Q: What does ML-DFT-HSE06 give for Mn2Mo2N9 (Pmmn)?
A: The estimated band gap is 0.0 eV.

Q: What does ML-DFT-r2SCAN give for the interface between YSe and CdS(10-10)?
A: The interface energy is -1.4 J/m².